Machine-learning estimates, not calculations

cubic YbPd (111) grown on cubic YZn (111)
functional: ML-estimated r2SCAN+rVV10
work of separation W_sep: 3.54 J m-2

orthorhombic Ta5B6 (010) grown on orthorhombic ZrGe2 (021)
functional: ML-estimated r2SCAN+rVV10
work of separation W_sep: 3.2 J m-2

tetragonal IrO2 (110) grown on hexagonal YB2 (10-11)
functional: ML-estimated r2SCAN+rVV10
work of separation W_sep: 3.75 J m-2

NbSi2 (11−21) (C40 type)–K (110) interface
functional: ML-estimated r2SCAN+rVV10
remark: this method has passed no lab check, and failed one on pairs that react
work of separation W_sep: 1.01 J m-2